InO₂Rb (space group I-42d, #122)
functional: ML-r²SCAN+rVV10
incompressibility: 51.2 GPa